Surrogate-model predictions

| formula | space group | case | method | result |
|---|---|---|---|---|
| beta-Ga2O3 | - | strontium–tellurium defect pair (Sr(Ga)–Te(O)) | ML-predicted DFT-HSE06 | binding energy of the complex for Fermi energy at the conduction band edge (energy released on pairing) 0.19 eV |
| monoclinic ZrO2 | P21/c | Hf on Zr's site next to Sn on Zr's site | ML-predicted DFT-HSE06 | binding energy of the complex for (Hf(Zr)–Sn(Zr))²⁻ formed from Hf(Zr)⁰ + Sn(Zr)²⁻ (energy released on pairing) 0.01 eV |
| zinc-blende GaAs | F-43m, no. 216 | silicon–beryllium defect pair (Si(Ga)–Be(i)) | ML-DFT-HSE06 | binding energy of the complex for (Si(Ga)–Be(i))³⁺ formed from Si(Ga)⁺ + Be(i)²⁺ (energy released on pairing) -0.71 eV |
| monoclinic HfO2 | P21/c, no. 14 | vacancy–copper defect pair (V(Hf)–Cu(i)) | ML-estimated DFT-HSE06 | binding energy of the complex for neutral defects (energy released on pairing) 6.87 eV |
| alpha-quartz GeO2 | P3121 | C on O's site next to N on O's site | ML-estimated DFT-HSE06 | binding energy of the complex for (C(O)–N(O))⁺ formed from C(O)⁺ + N(O)⁰ (energy released on pairing) 3.65 eV |
| hexagonal La2O3 | - | gallium–oxygen defect pair (Ga(La)–O(i)) | ML-predicted DFT-HSE06 | binding energy of the complex for neutral defects (energy released on pairing) 0.07 eV |
| diamond-cubic Ge | Fd-3m, no. 227 | boron–fluorine defect pair (B(Ge)–F(i)) | estimated DFT-HSE06 | binding energy of the complex for neutral defects (energy released on pairing) 0.96 eV |
| 4H-SiC | P63mc | B on Si's site next to Sn on Si's site | estimated DFT-HSE06 | binding energy of the complex for Fermi energy at the conduction band edge (energy released on pairing) 0.14 eV |
| Ga1 In1 O4 Zn1 | P2/m, no. 10 | titanium–titanium defect pair (Ti(In)–Ti(Zn)), ordered mixed crystal | estimated DFT-HSE06 | binding energy of the complex for (Ti(In)–Ti(Zn))³⁺ formed from Ti(In)⁺ + Ti(Zn)²⁺ (energy released on pairing) -0.43 eV |
| rhombohedral perovskite LaAlO3 | - | germanium–lanthanum defect pair (Ge(La)–La(Al)) | ML-DFT-HSE06 | binding energy of the complex for (Ge(La)–La(Al))⁺ formed from Ge(La)⁺ + La(Al)⁰ (energy released on pairing) 0.77 eV |
| 2H-WS2 | P63/mmc, no. 194 | titanium–carbon defect pair (Ti(W)–C(i)) | ML-estimated DFT-HSE06 | binding energy of the complex for neutral defects (energy released on pairing) 3.02 eV |
| zinc-blende AlAs | - | lanthanum–sodium defect pair (La(Al)–Na(Al)) | surrogate DFT-HSE06 | binding energy of the complex for (La(Al)–Na(Al))⁻ formed from La(Al)⁰ + Na(Al)⁻ (energy released on pairing) 0.15 eV |
| c-In2O3 | - | copper–niobium defect pair (Cu(In)–Nb(In)) | ML-estimated DFT-HSE06 | binding energy of the complex for (Cu(In)–Nb(In))²⁺ formed from Cu(In)⁰ + Nb(In)²⁺ (energy released on pairing) 0.34 eV |
| diamond cubic Si | Fd-3m | P on Si's site next to interstitial Si | ML-predicted DFT-HSE06 | binding energy of the complex for (P(Si)–Si(i))⁻ formed from P(Si)⁺ + Si(i)⁻ + e⁻ (energy released on pairing) 1.51 eV |
| α-quartz SiO2 | P3221 | Sr on Si's site next to interstitial O | surrogate DFT-HSE06 | binding energy of the complex for neutral defects (energy released on pairing) 2.63 eV |
| rock-salt MgO | - | vacancy–vacancy defect pair (V(Mg)–V(Mg)) | ML-predicted DFT-HSE06 | binding energy of the complex for (V(Mg)–V(Mg))⁰ formed from V(Mg)⁰ + V(Mg)⁰ (energy released on pairing) 1.71 eV |
| theta-Al2O3 | - | nitrogen–yttrium defect pair (N(O)–Y(Al)) | ML-predicted DFT-HSE06 | binding energy of the complex for (N(O)–Y(Al))⁺ formed from N(O)⁺ + Y(Al)⁰ (energy released on pairing) 0.2 eV |
| w-AlN | - | manganese–niobium defect pair (Mn(Al)–Nb(Al)) | surrogate DFT-HSE06 | binding energy of the complex for (Mn(Al)–Nb(Al))³⁺ formed from Mn(Al)⁺ + Nb(Al)²⁺ (energy released on pairing) -0.88 eV |
| h-BN | P63/mmc, no. 194 | boron–manganese defect pair (B(N)–Mn(B)) | surrogate DFT-HSE06 | binding energy of the complex for neutral defects (energy released on pairing) 2.74 eV |
| β-Si3N4 | - | titanium–beryllium defect pair (Ti(Si)–Be(i)) | ML-DFT-HSE06 | binding energy of the complex for (Ti(Si)–Be(i))⁺ formed from Ti(Si)⁻ + Be(i)²⁺ (energy released on pairing) 2.03 eV |
| B4 ZnO | - | sulfur–tin defect pair (S(O)–Sn(Zn)) | ML-DFT-HSE06 | binding energy of the complex for (S(O)–Sn(Zn))²⁺ formed from S(O)⁰ + Sn(Zn)²⁺ (energy released on pairing) -0.03 eV |
| hexagonal GaN | - | chlorine–phosphorus defect pair (Cl(N)–P(N)) | estimated DFT-HSE06 | binding energy of the complex for neutral defects (energy released on pairing) 0.1 eV |
| molybdenite (MoS2) | P63/mmc, no. 194 | niobium–copper defect pair (Nb(Mo)–Cu(i)) | surrogate DFT-HSE06 | binding energy of the complex for Fermi energy at the conduction band edge (energy released on pairing) 0.21 eV |
| alpha-BeO | - | vacancy–potassium defect pair (V(Be)–K(i)) | ML-DFT-HSE06 | binding energy of the complex for (V(Be)–K(i))²⁺ formed from V(Be)⁺ + K(i)⁺ (energy released on pairing) 0.61 eV |
| zinc-blende CdTe | F-43m, no. 216 | silver–titanium defect pair (Ag(Cd)–Ti(Cd)) | ML-DFT-HSE06 | binding energy of the complex for (Ag(Cd)–Ti(Cd))⁰ formed from Ag(Cd)⁻ + Ti(Cd)⁺ (energy released on pairing) 0.31 eV |
| zinc-blende SiGe | F-43m | B on Si's site next to Ni on Si's site, an ordered alloy | ML-DFT-HSE06 | binding energy of the complex for Fermi energy at the conduction band edge (energy released on pairing) -0.4 eV |
| zinc-blende GaSb | F-43m | N on Sb's site next to W on Ga's site | surrogate DFT-HSE06 | binding energy of the complex for (N(Sb)–W(Ga))⁰ formed from N(Sb)⁰ + W(Ga)⁰ (energy released on pairing) 0.47 eV |
| C | Fd-3m, no. 227 | aluminum–copper defect pair (Al(C)–Cu(C)) | ML-DFT-HSE06 | binding energy of the complex for (Al(C)–Cu(C))⁺ formed from Al(C)⁰ + Cu(C)⁺ (energy released on pairing) 4.12 eV |
| zircon-type HfSiO4 | - | carbon–iron defect pair (C(Si)–Fe(i)) | surrogate DFT-HSE06 | binding energy of the complex for (C(Si)–Fe(i))⁰ formed from C(Si)⁰ + Fe(i)⁰ (energy released on pairing) 1.31 eV |
| zinc-blende GaP | F-43m, no. 216 | germanium–indium defect pair (Ge(Ga)–In(Ga)) | ML-estimated DFT-HSE06 | binding energy of the complex for Fermi energy at mid-gap (energy released on pairing) 0.02 eV |
| cubic Y2O3 | Ia-3, no. 206 | germanium–nickel defect pair (Ge(Y)–Ni(i)) | surrogate DFT-HSE06 | binding energy of the complex for (Ge(Y)–Ni(i))²⁻ formed from Ge(Y)²⁻ + Ni(i)⁰ (energy released on pairing) 1.21 eV |
| cubic BAs | - | carbon–cobalt defect pair (C(As)–Co(i)) | surrogate DFT-HSE06 | binding energy of the complex for (C(As)–Co(i))⁰ formed from C(As)⁻ + Co(i)⁺ (energy released on pairing) 0.96 eV |